{"compound": "Mg3Ta2W3Fe4", "space_group": "Cm", "method": "ML-r²SCAN", "estimated band gap [eV]": 0.00}
{"compound": "monoclinic CaHfGe2O7", "space_group": "C2", "method": "ML-r²SCAN", "electronic permittivity": 3.39}
{"compound": "HfRh3 on 4H-SiC(000-1)", "method": "ML-r2SCAN with HSE06 band edges", "remark": "this method failed a lab check", "electron barrier [eV]": 1.29}
{"compound": "monolayer MoS2 on Ti2CCl2", "method": "ML-r2SCAN+rVV10 with HSE06 band edges", "remark": "this method failed a lab check", "electron barrier [eV]": 0.56}